| Compound | Space group | System | Functional | Valence band maximum below the vacuum level [eV] |
|---|---|---|---|---|
| BaGa2I8 | C2/m | (10-1) surface | ML-r2SCAN+rVV10 | 6.69 |
| Cs₂Zn₂Mo₃O₁₂ | No. 198 | (100) facet | ML-r²SCAN | 6.59 |
| Ba2PoSeS4 | P63/m | (10-10) surface | ML-r2SCAN+rVV10 | 4.47 |
| RbHgScSe₃ (rubidium mercury scandium selenide) | No. 14 | (102) facet | ML-r2SCAN+rVV10 | 4.84 |
| BPSe₄ | No. 82 | (101) facet | ML-r2SCAN+rVV10 | 5.66 |
| Li₃Mg₂NbO₆ (lithium magnesium niobium oxide) | No. 70 | (012) facet | ML-r²SCAN | 5.77 |
| Cu2GeO4 | I41/amd | (001) surface | ML-r²SCAN | 6.91 |
| RbCaSe₂ (rubidium calcium selenide) | No. 113 | (110) facet | ML-r2SCAN+rVV10 | 3.89 |
| CsCuHfTe₃ (cesium copper hafnium telluride) | No. 63 | (130) facet | ML-r2SCAN+rVV10 | 4.01 |
| ZnInAlTe2Se2 | C2 | (110) surface | ML-r2SCAN+rVV10 | 5.68 |
| Gd₂Si₄CN₆ | No. 14 | (102̄) facet | ML-r²SCAN | 4.23 |
| PaBr3Cl | Cmcm | (001) surface | ML-r2SCAN+rVV10 | 5.62 |
| Be₁₀S₇N₂ | No. 156 | (112̄0) facet | ML-r²SCAN | 6.05 |
| Zn₁₆Ba₄Te₁₅Se₅ | No. 146 | (43̄1̄1) facet | ML-r²SCAN | 5.17 |
| KLuBeS₃ (potassium lutetium beryllium sulfide) | No. 63 | (131) facet | ML-r²SCAN | 5.43 |
| Ru₃PtY₂Ba₆O₁₈ | No. 156 | (101̄1) facet | ML-r2SCAN+rVV10 | 3.14 |
| NiSb2O6 | P42/mnm | (100) surface | ML-r²SCAN | 7.56 |
| LiAlSe₂ (lithium aluminum diselenide) | No. 115 | (101) facet | ML-r²SCAN | 5.99 |
| YGa₃Se₆ (yttrium gallium selenide) | No. 11 | (101) facet | ML-r2SCAN+rVV10 | 5.74 |
| C₇H₁₂ClNO₆ | No. 2 | (001) facet | ML-r²SCAN | 6.18 |
| Ra₂LaTaO₆ (radium lanthanum tantalum oxide) | No. 12 | (100) facet | ML-r²SCAN | 4.07 |
| CaTe | F-43m | (110) surface | ML-r²SCAN | 5.51 |
| Mg₂BeN₂ (magnesium beryllium nitride) | No. 166 | (0001) facet | ML-r²SCAN | 3.73 |
| Li₃Al₂N₃ (lithium aluminum nitride) | No. 186 | (112̄0) facet | ML-r²SCAN | 3.86 |